Machine-learning estimates, not calculations

Within ML-estimated r2SCAN+rVV10, Pca21 CoAsS(010) on Fm-3m Rb2Se(110) is found to have a work of separation of 0.45 J/m². I4/mmm La2BiO2(101) on a Pnma ZrPtGe(100) substrate was studied in ML-estimated r2SCAN+rVV10, where its work of separation equals 2.75 J/m². Cmce Bi2TeO6(010) on a Cmcm tantalum(V) nitride (110) substrate was studied in ML-estimated r2SCAN+rVV10, where its work of separation equals 1.78 J/m². R-3m KBiS2(10-14) on P42/mnm MgH2(101) was studied in ML-estimated r2SCAN+rVV10, where its work of separation equals 0.58 J/m². Within ML-estimated r2SCAN+rVV10, P42/mnm RuO2(110) on I4/mmm Pt2Si(112) is found to have a work of separation of 1.85 J/m². Within ML-estimated r2SCAN+rVV10, Pm-3m iron rhodium (110) on an I-42m Cu2CdSiTe4(110) substrate (remark: this method failed a lab check: work of separation) is found to have a work of separation of 1.69 J/m². Pm-3n Nb3Pt(111) on an Im-3m potassium(100) substrate was studied in ML-estimated r2SCAN+rVV10, where its work of separation equals 1.15 J/m². P63/mmc osmium(10-11) on a P63/mmc palladium monotelluride (10-10) substrate was studied in ML-estimated r2SCAN+rVV10, where its work of separation equals 2.72 J/m². Within ML-estimated r2SCAN+rVV10, Pm-3m PdCu3(111) on a Fm-3m aluminum(111) substrate is found to have a work of separation of 3.28 J/m². Within ML-estimated r2SCAN+rVV10, titanium aluminide (101) on rutile-structured tin dioxide (101) (remark: this method failed a lab check: a work of adhesion's change between two substrates) is found to have a work of separation of 4.56 J/m². Within ML-estimated r2SCAN+rVV10, Fm-3m Co2MnSi(111) on an Immm Rb2PtS2(011) substrate (remark: this method failed a lab check: work of separation) is found to have a work of separation of 1.1 J/m². Within ML-estimated r2SCAN+rVV10, Pm-3m LuPd(110) on a Pm-3m Ni3Ge(110) substrate is found to have a work of separation of 4.4 J/m². P4/mmm MnPd(001) on P63mc BeO(11-20) was studied in ML-estimated r2SCAN+rVV10 (remark: this method failed a lab check: work of separation), where its work of separation equals 1.08 J/m². Within ML-estimated r2SCAN+rVV10, I4/m Ti5Se4(100) on a P21/m vanadium pentoxide (001) substrate (remark: this method failed a lab check: work of separation) is found to have a work of separation of 1.66 J/m². lead(001) on MnP-structured platinum silicide (111) was studied in ML-estimated r2SCAN+rVV10 (remark: this method has passed no lab check, and failed one on pairs that react), where its work of separation equals 1.4 J/m². Within ML-estimated r2SCAN+rVV10, R-3m HgIn(10-14) on a P42/nmc zirconia(101) substrate (remark: this method failed a lab check: work of separation) is found to have a work of separation of 0.59 J/m². Within ML-estimated r2SCAN+rVV10, P6/mmm scandium diboride (0001) on a P63/mmc yttrium fluorosulfide (0001) substrate (remark: this method failed a lab check: work of separation) is found to have a work of separation of 1.42 J/m². P42/mnm IrO2(101) on P6/mmm LaGa2(0001) was studied in ML-estimated r2SCAN+rVV10, where its work of separation equals 4.17 J/m². Within ML-estimated r2SCAN+rVV10, Fm-3m Rh(111) on P63/mcm Zr5Ge3(0001) is found to have a work of separation of 4.25 J/m². Pm-3m LaZn(110) on an Immm K2PtS2(001) substrate was studied in ML-estimated r2SCAN+rVV10 (remark: this method failed a lab check: work of separation), where its work of separation equals 0.62 J/m². Within ML-estimated r2SCAN+rVV10, I-42d AgAlS2(101) on R-3m Ba2NF(10-14) is found to have a work of separation of 1.05 J/m². Within ML-estimated r2SCAN+rVV10, Pm-3n tungsten(110) on a Pnma palladium monogermanide (111) substrate is found to have a work of separation of 3.85 J/m². P63mc gallium nitride (11-20) on a F-43m zinc selenide (110) substrate was studied in ML-estimated r2SCAN+rVV10, where its work of separation equals 0.79 J/m². P-6m2 MoP(10-11) on Cmcm ZrSi2(021) was studied in ML-estimated r2SCAN+rVV10, where its work of separation equals 3.02 J/m². Within ML-estimated r2SCAN+rVV10, C2/m magnesium metavanadate (001) on a Pna21 zinc silicon nitride (100) substrate is found to have a work of separation of 1.33 J/m². Within ML-estimated r2SCAN+rVV10, Fd-3m bismuth ruthenate (111) on a R-3 MgPSe3(0001) substrate (remark: this method failed a lab check: work of separation) is found to have a work of separation of 0.64 J/m². Pm-3m TiTc(110) on a Pnma lanthanum yttrium oxide (001) substrate was studied in ML-estimated r2SCAN+rVV10 (remark: this method failed a lab check: work of separation), where its work of separation equals 2.05 J/m². cadmium(0001) on SrO-terminated cubic perovskite-structured strontium titanate (001) was studied in ML-estimated r2SCAN+rVV10 (remark: this method failed a lab check: a work of adhesion's change between two substrates), where its work of separation equals 0.59 J/m². Within ML-estimated r2SCAN+rVV10, Cmcm chromium monoboride (010) on a Fm-3m niobium nitride (100) substrate is found to have a work of separation of 3.38 J/m². I4/mmm SrGa4(103) on a Fddd titanium digermanide (010) substrate was studied in ML-estimated r2SCAN+rVV10, where its work of separation equals 1.58 J/m². Ba(110) on RuB2(210) (ruthenium diboride structure) was studied in ML-estimated r2SCAN+rVV10 (remark: this method has passed no lab check, and failed one on pairs that react), where its work of separation equals 2.15 J/m². Within ML-estimated r2SCAN+rVV10, P42/mnm dititanium nitride (210) on a R-3c aluminum fluoride (10-14) substrate (remark: this method failed a lab check: work of separation) is found to have a work of separation of 1.38 J/m².